Within ML-r2SCAN, the (010) surface of ScAgInGe (Pmmm) is found to have a mean in-plane tensile surface stress of 1.40 N/m. Within ML-r2SCAN, CoHf4S8 (F-43m) is found to have a bulk modulus of 58 GPa. Within ML-r²SCAN+U, Co3Fe2O5 (P3m1, trigonal) is found to have a net magnetization of 0.001 μB per atom. Within ML-r2SCAN, Li6NpO6 (R-3m, rhombohedral) (at T = 300 K) is found to have a four-phonon scattering as a percentage of all scattering of heat-carrying phonons of 5.66. Within ML-HSE06, of the electrons alone, at long wavelengths, CdHgMg2S4 (Pmn21, orthorhombic) is found to have a Δn of 0.043. ZrF4 (P42/m) was studied in ML-r2SCAN, where its net magnetization equals 0.000 μB per atom. Within ML-r²SCAN shifted to the HSE06 gap, F8InNaZn2 (Cmmm, orthorhombic) is found to have an ideal solar cell efficiency for a 0.5 μm thick absorber with direct absorption only of 0.0 %. Within ML-HSE06 + spin-orbit coupling, a SiGe (56.25% Ge)/GeSn (6.25% Sn) heterostructure grown on Ge(001) is found to have a predicted band gap Eg of Si0.4375Ge0.5625 of 0.69 eV.